crystal	space group	case	method	result
tetragonal AlRhMg5	P4/mmm	-	ML-DFT-r2SCAN	bulk modulus B_0 57 GPa
tetragonal Ir2FeNb	P4/mmm	neutral Fe vacancy (V(Fe)), Fe-rich regime	ML-DFT-r2SCAN	formation energy 2.1 eV